Output of a DFT surrogate for known or invented materials (not first-principles results).

According to ML-r2SCAN shifted to the HSE06 gap, Cs₃(B₁₂H₁₂)Br [R3̄m, #166] has a long-wavelength birefringence of 0.004.

At the ML-r2SCAN shifted to the HSE06 gap level, the rubidium lead copper fluoride Rb₃Pb₂CuF₉ [C2/m, #12] shows a long-wavelength birefringence of 0.018.